These calculated values have been blurred a little, so none is exact

diamond cubic Si, nearest-neighbour pair of a single Si vacancy and one C atom in place of a host Si atom by approximate HSE06 (remark: the host may rearrange around v_Si(-2)) -> fixed-charge binding energy for C_Si(0) + v_Si(-2) → C_Si–v_Si(-2) 0.28 eV
bulk 2H-WS2, one Ta atom in place of a host W atom as a nearest neighbour of a vacant S site by approximate HSE06 -> binding energy (positive if they attract) (Fermi level at the conduction band's bottom) -0.08 eV
wurtzite GaN, O occupying one N site and Si substituting for Ga side by side by approximate HSE06 -> binding energy (positive if they attract) (O_N(+1) + Si_Ga(+1) + 2 e⁻ → O_N–Si_Ga(0)) -0.4 eV
β-Si3N4, O at an interstitial site adjacent to a single Hf atom replacing Si by approximate HSE06 -> energy lowering upon pairing, Hf_Si(0) + O_i(0) → Hf_Si–O_i(0) 0.99 eV
CuAu-type InGaAs2, vacancy left by a missing Ga atom adjacent to substitutional Sn on the In site, an ordered alloy by approximate HSE06 (remark: Sn_In–v_Ga can rearrange into a lower defect; v_Ga can rearrange into a lower defect) -> Fermi-level-dependent binding energy at mid-gap 0.74 eV
Hf0.5Zr0.5O2 in hafnia's polar orthorhombic form, with Hf and Zr in alternate (001) planes, nearest-neighbor pair of substitutional N on the O sublattice and La substituting for Zr by approximate HSE06 -> pair binding energy for a Fermi level at the conduction band's bottom -0.2 eV
4H-SiC (P63mc), nearest-neighbour pair of interstitial O and one H atom in an interstitial position by approximate HSE06 -> defect-pair binding energy for H_i(+1) + O_i(0) → H_i–O_i(+1) 2.3 eV
polar orthorhombic HfO2, nearest-neighbor pair of substitutional Zr on the Hf sublattice and Y at a Hf site by approximate HSE06 -> binding energy, neutral complex from neutral partners 0.24 eV
2H-WSe2 (P63/mmc), Cl occupying one Se site and the Re-on-W substitution side by side by approximate HSE06 (remark: the donor level of Re_W is probably too deep) -> binding energy (positive if they attract) (Fermi level at the conduction band's bottom) 0.5 eV
fluorite CaF2, La on Ca's site next to La on Ca's site by approximate HSE06 -> charge-neutral pair binding energy 1.34 eV
C (Fd-3m), Be on C's site next to interstitial C by approximate HSE06 (remark: Be_C–C_i(+2) has rearranged away from the named sites) -> binding energy for E_F pinned at the valence band's top 10.43 eV
diamond-cubic Ge (Fd-3m), As on Ge's site next to C on Ge's site by approximate HSE06 -> binding energy evaluated at the valence band's top -0.43 eV
β-Ga2O3, substitutional N on the O site and Be substituting for Ga side by side by approximate HSE06 -> binding energy of the -2 complex -0.56 eV
cubic InP (F-43m), Sn on the In site beside O replacing a P atom by approximate HSE06 -> binding energy evaluated at the valence band's top -0.13 eV
bulk 2H-MoS2, complex of N at a site normally held by S and an empty Mo lattice site at nearest-neighbour separation by approximate HSE06 (remark: N_S–v_Mo can rearrange into a lower defect) -> binding energy of the pair in charge state 0 0.39 eV
monoclinic ZrO2, F_O-H_i pair by approximate HSE06 -> binding energy when E_F lies at mid-gap -0.17 eV